These calculated values have been blurred a little, so none is exact.

In approximate DFT-HSE06, the metastable (-4/-3) defect level above the top of the valence band associated with a defect pair of silicon-site phosphorus and silicon-site hafnium in beta-silicon nitride (P6₃/m, #176) is about 5.36 eV.
At the approximate DFT-HSE06 level, the metastable (-3/-2) defect level above the top of the valence band for Sn on Hf's site next to interstitial O in monoclinic HfO2 (P21/c) is about 5.02 eV.
Going by approximate DFT-r2SCAN, the metastable (-4/-3) defect level above the top of the valence band for a defect pair of an interstitial hydrogen atom and oxygen-site fluorine in α-beryllium oxide (remark: some electrons of F_O–H_i(-4) may be the host's own; F_O–H_i(-4) may not be converged) should be about 8.5 eV.
For the metastable acceptor ionization energy (-1/0) for a defect pair of hafnium-site lanthanum and oxygen-site carbon in ordered Hf₀.₅Zr₀.₅O₂ (Pc, #7, ordered alloy phase), the approximate PBE0 value is about 3.6 eV.
Note on a defect pair of aluminum-site lanthanum and oxygen-site carbon in α-alumina (remark: the host may rearrange around C_O–La_Al(+2)): metastable (+2/+3) defect level above the top of the valence band with approximate DFT-HSE06 is about 1.7 eV.
The approximate DFT-HSE06 number for the metastable (-4/-3) defect level above the top of the valence band of Hf on Zr's site next to a vacancy of Zr in monoclinic ZrO2 (P21/c) (remark: Hf_Zr–v_Zr can rearrange into a lower defect) is 1.4 eV.
The short answer is that the approximate DFT-HSE06 metastable (0/+1) defect level above the top of the valence band for a defect pair of a selenium-site vacancy and zinc-site aluminum in sphalerite zinc selenide (remark: the host may rearrange around Al_Zn–v_Se(0)) is 2.72 eV.
Method: approximate DFT-r2SCAN; property: metastable (+1/+2) defect level above the top of the valence band; structure: P on Si's site next to interstitial H in alpha-quartz SiO2 (P3221) (remark: P_Si–H_i(+2) is lower with its parts further apart); value: about 2.7 eV.
Note on a defect pair of an oxygen interstitial and lanthanum-site hafnium in hexagonal lanthanum oxide (P3̄m1, #164) (remark: the host may rearrange around Hf_La–O_i(-3)): metastable (-3/-2) defect level above the top of the valence band with approximate DFT-r2SCAN is about 4.71 eV.
In this work, the metastable (-4/-3) defect level above the top of the valence band for a defect pair of an oxygen interstitial and hafnium-site tungsten in ordered Hf₀.₅Zr₀.₅O₂ (Pc, #7, ordered alloy phase) at the approximate DFT-HSE06 level is 4.91 eV.
[approximate DFT-HSE06] The metastable (+2/+3) defect level above the top of the valence band for a defect pair of an oxygen-site vacancy and oxygen-site nitrogen in monoclinic hafnium oxide (P2₁/c, #14) is about 1.74 eV.
